Machine-learning estimates, not calculations

crystal; theory; remark; work of separation [J/m²]
Pnma Pt2Ge3(100) on Fm-3m LaBi(100); ML-predicted r2SCAN+rVV10; -; 1.6
Fm-3m CsH(100) grown on Pa-3 RuTe2(100); ML-predicted r2SCAN+rVV10; -; 0.35
P63/mmc Mg(0001) on I-43d Y2C3(110); ML-predicted r2SCAN+rVV10; -; 1.45
Hf(0001) on Al-ended LiAlO2(101) (γ-LiAlO2 structure); ML-predicted r2SCAN+rVV10; this method failed a lab check: a work of adhesion's change between two substrates; 2.36
Pm-3m YbIn(110) grown on I4_1/amd Sn(100); ML-predicted r2SCAN+rVV10; -; 1.49
Im-3m Cs(110) on Fm-3m YH2(111); ML-predicted r2SCAN+rVV10; -; 0.34
C2/m NbTe2(10-1) grown on Pnnm CuSe2(010); ML-predicted r2SCAN+rVV10; -; 0.37
Pmmn CuTe(001) grown on P2_13 CoSi(100); ML-predicted r2SCAN+rVV10; -; 0.91